Rough figures, taken from calculations and perturbed at random

Within approximate HSE06, a nearest-neighbor pair of magnesium at a zirconium site and aluminum replacing a zirconium atom in monoclinic ZrO2 (remark: the host may rearrange around Al_Zr–Mg_Zr(+1); the host may rearrange around Mg_Zr(+1)) is found to have a binding energy (positive if they attract) (Al_Zr(0) + Mg_Zr(+1) → Al_Zr–Mg_Zr(+1)) of 1.09 eV.

The Li_Ga-Sc_Ga complex in wurtzite GaN was studied in approximate HSE06, where its binding energy (attraction positive) for Li_Ga(-2) + Sc_Ga(0) → Li_Ga–Sc_Ga(-2) equals -0.22 eV.

H at an interstitial site next to a single H interstitial in 4H-SiC was studied in approximate HSE06, where its binding energy in the neutral charge state equals 2.45 eV.

Within approximate HSE06, the H_i defect as a nearest neighbour of one Si atom in place of a host Al atom in θ-Al2O3 (space group C2/m) is found to have a binding energy (positive if they attract) (between neutral defects) of 4.47 eV.

The nearest-neighbour pair of a single C atom replacing O and Ta substituting for Hf in m-HfO2 was studied in approximate HSE06, where its binding energy for E_F pinned at mid-gap equals 1.21 eV.

Within approximate HSE06, C on B's site next to a vacancy of N in c-BN (remark: C_B–v_N can rearrange into a lower defect; v_N can rearrange into a lower defect) is found to have a defect-pair binding energy for C_B(+1) + v_N(0) → C_B–v_N(+1) of 2.04 eV.

Within approximate HSE06, a nearest-neighbor pair of N in place of one S atom and Cl in place of one S atom in bulk 2H-WS2 is found to have a binding energy, neutral complex from neutral partners of 1.91 eV.

Ag on Zn's site next to N on O's site in zincite (ZnO) was studied in approximate HSE06, where its binding energy of the pair in charge state -1 equals 0.86 eV.